Formula & Space group & Theory & m$_{h}$* along c [m_0] \\
\hline
C$_{3}$H$_{8}$N$_{4}$O$_{2}$Te & P2$_{1}$/c & ML-r2SCAN+rVV10 & 1.9 \\
sodium metastannate & Cmcm & ML-DFT (r2SCAN) & 1.9 \\
ScSbO3 & R3m & ML-DFT (r2SCAN) & 2.6 \\
CaSnN2 & Cmce & ML-DFT (r2SCAN) & 0.8 \\
tripotassium vanadate & I$\bar{4}$2m & ML-DFT (r2SCAN) & 8 \\
K$_{2}$NaHoCl$_{6}$ & P$\bar{3}$m1 & ML-r2SCAN+rVV10 & 1.6 \\
Sr4Ca4Sb4TeO & P63 & ML-r2SCAN+rVV10 & 0.4 \\
In$_{3}$AgAsPO$_{2}$ & P$\bar{1}$ & ML-r2SCAN+rVV10 & 1.0 \\
CuMg2V2O8 & P-1 & ML-r2SCAN+U & 8 \\
RbHgAlSe$_{3}$ & P2$_{1}$/c & ML-DFT (r2SCAN) & 1.9 \\
Ga2Al2P2O9 & C2/c & ML-DFT (r2SCAN) & 3.0 \\
ordered Cs0.5Na0.5Cl & R-3m & ML-r2SCAN+rVV10 & 3 \\
MgMnCO$_{4}$ & Pnma & ML-r2SCAN+U & 10 \\
CoFeO(ScO3) & Pnma & ML-r2SCAN+U & 6 \\
BaSr$_{3}$Br$_{4}$F$_{4}$ & P4mm & ML-DFT (r2SCAN) & 7 \\
perovskite ErScO$_{3}$ & - & ML-DFT (r2SCAN) & 2.8 \\
K2NiS2 & Ibam & ML-r2SCAN+rVV10 & 4 \\
cobalt phosphoselenide & Pca2$_{1}$ & ML-r2SCAN+rVV10 & 0.7 \\
Ba11As4Se5 & P1 & ML-DFT (r2SCAN) & 2.6 \\
SbCuSI$_{2}$ & Cmcm & ML-DFT (r2SCAN) & 1.3 \\
LiNa$_{3}$(SeO$_{3}$)$_{2}$ & P$\bar{3}$ & ML-DFT (r2SCAN) & 3 \\
B$_{10}$H$_{10}$CoI & P$\bar{6}$ & ML-r2SCAN+rVV10 & 6 \\
C$_{6}$H$_{12}$Br$_{2}$GeSe$_{2}$ & Cmc2$_{1}$ & ML-r2SCAN+rVV10 & 1.2 \\
SrAgH$_{3}$ & Cmc2$_{1}$ & ML-DFT (r2SCAN) & 0.6 \\
Cs$_{2}$Ga$_{6}$Si$_{3}$Te$_{14}$ & P$\bar{3}$m1 & ML-r2SCAN+rVV10 & 2.6 \\
BaCa$_{2}$Y$_{6}$O$_{12}$ & P$\bar{6}$ & ML-DFT (r2SCAN) & 3 \\
KPbIn2Br6 & P-1 & ML-r2SCAN+rVV10 & 2.5 \\
HgYSnCl$_{6}$ & P312 & ML-r2SCAN+rVV10 & 2.7 \\
CsSbH$_{2}$Cl$_{8}$ & P$\bar{1}$ & ML-r2SCAN+rVV10 & 7 \\
YMnTeO$_{6}$ & C2/c & ML-r2SCAN+U & 5 \\
LiBa$_{3}$NbO$_{6}$ & R$\bar{3}$c & ML-DFT (r2SCAN) & 3 \\
Rb$_{2}$CuO$_{2}$ & I4/mmm & ML-DFT (r2SCAN) & 11 \\